Properties predicted by machine learning for materials that may not exist (not first-principles results):

Y$_2$Fe$_3$PtSi$_4$ (space group P$\bar{4}$m2) by ML-DFT (r2SCAN) => ΔH$_f$ -0.69 eV per atom
a-Ge$_{13.1}$In$_{10.8}$Ga$_{8.5}$Zn$_{6.2}$O$_{61.4}$ by ML-r2SCAN+rVV10 (remark: a learned potential made the glass) => tensile modulus 92 GPa
monolayer PdS2 on Zn(0001) by ML-r2SCAN+rVV10 with HSE06 band edges (remark: this method failed a lab check) => n-type barrier height 0.49 eV
amorphous germanium-silicon-tellurium-selenium (34 at.% Ge, 8 at.% Si, 17 at.% Te and 41 at.% Se) by an ML model of a learned potential => mass per unit volume 4.46 g/cm^3
Pm$\bar{3}$m LuPd(100)/Pmn2$_1$ Cu$_2$HgSiSe$_4$(110) by ML-r2SCAN+rVV10 (remark: this method failed a lab check) => interfacial work of separation 2.36 J/m2
Ga$_{0.8125}$In$_{0.1875}$As/Ga$_{0.4375}$Al$_{0.5625}$As heterostructure, (001) orientation, at the in-plane lattice constant of In$_{0.1875}$Al$_{0.8125}$As by ML-HSE06+SOC (remark: this method failed a lab check) => conduction band step from In$_{0.1875}$Ga$_{0.8125}$As to Al$_{0.5625}$Ga$_{0.4375}$As 0.60 eV
HfAl$_3$/β-Ga$_2$O$_3$(001) stack by ML-r2SCAN with HSE06 band edges (remark: this method failed a lab check) => n-type barrier height -0.13 eV
scheelite-type CaWO$_4$(001) with a Ru(0001) overlayer by ML-r2SCAN+rVV10 with HSE06 band edges => n-type barrier height 1.46 eV
Fe$_5$Ge$_3$O$_{12}$ (space group Fdd2) by ML-r2SCAN+U and HSE06 => static dielectric constant ε$_0$ 13.9
In$_{0.375}$Ga$_{0.625}$As$_{0.875}$Sb$_{0.125}$/Al$_{0.9375}$In$_{0.0625}$Sb heterostructure, (110) orientation, at the in-plane lattice constant of GaSb by ML-HSE06+SOC (remark: this method failed a lab check) => conduction band step from In$_{0.375}$Ga$_{0.625}$As$_{0.875}$Sb$_{0.125}$ to In$_{0.0625}$Al$_{0.9375}$Sb 1.41 eV
AlSb$_{0.125}$P$_{0.875}$/GaSb$_{0.3125}$As$_{0.6875}$ heterostructure, (110) orientation, at the in-plane lattice constant of Zn$_{0.575}$Cd$_{0.425}$Se by ML-HSE06+SOC (remark: this method failed a lab check) => conduction band step from AlP$_{0.875}$Sb$_{0.125}$ to GaAs$_{0.6875}$Sb$_{0.3125}$ 0.01 eV
Cu alloyed with Au (T = 850 K) by ML-DFT (r2SCAN) => Gibbs free energy of grain boundary segregation -0.32 eV
Ag₂HgSnTe₃S (space group Cm, #8), Sr incorporated on the Ag sublattice (SrAg) by ML-r2SCAN+rVV10 with HSE06 band edges (remark: further charges may be stable) => donor level (0/+) above E$_v$ 0.50 eV
K$_2$Cu(SeO$_4$)$_2$ (space group P$\bar{1}$), temperature: 300 by ML-DFT (r2SCAN) => κ$_L$ (avg., isotopically pure, 300 K, r2SCAN-BTE) 1.13 W/m-K
β-NaFeO2-type MgSiN$_2$(100) with a Li(110) overlayer by ML-r2SCAN+rVV10 (remark: this method failed a lab check) => interfacial work of separation 1.89 J/m2
amorphous germanium-arsenic-antimony-sulfur (5 at.% Ge, 36 at.% As, 11 at.% Sb and 48 at.% S) by ML-DFT (r2SCAN) (remark: a learned potential made the glass) => ε$_s$ 11.8
amorphous tantalum-nitrogen (67 at.% Ta and 33 at.% N, density 3.317 g/cm³) by ML-r2SCAN+rVV10 (remark: a learned potential made the glass) => formation energy relative to the pure elements -0.22 eV per atom
Ti11B18C2 (space group P-6m2), (10-11) surface by ML-RPBE => hydrogen adsorption energy calculated with the RPBE functional -0.82 eV
Zn2MoSiN4 (space group P63/mmc) by ML-DFT (r2SCAN) => G-modulus 117 GPa
ZnAl2O4 (space group Fd-3m), Al and Zn on each other's sites, charge: 0 by ML-DFT (r2SCAN) => swap energy ΔE$_{swap}$ for two nearby atoms 0.87 eV
CoIr (space group Pm$\bar{3}$m) by ML-DFT (r2SCAN) => G-modulus 137 GPa
zircon-type ScPO$_4$(100) with a Pb(111) overlayer by ML-r2SCAN+rVV10 (remark: this method failed a lab check) => interfacial work of separation 0.36 J/m2
a-In$_{19}$Zn$_{11.7}$Si$_{9.7}$O$_{59.6}$ by ML-r2SCAN+rVV10 (remark: a learned potential made the glass) => density (d) 5.44 g/cm^3
rock salt-type HfC(110) with a Cd(0001) overlayer by ML-r2SCAN+rVV10 (remark: this method failed a lab check) => interfacial work of separation 2.47 J/m2